Surrogate-model predictions for possibly hypothetical materials (not calculations):

compound & symmetry & theory & volumetric mass density [g/cm^3] \\
\hline
ReO2Cl3 & Cmce & ML-r²SCAN+rVV10 & 4.10 \\
La6HfSe8 & Fm-3m, #225 & ML-r2SCAN & 6.29 \\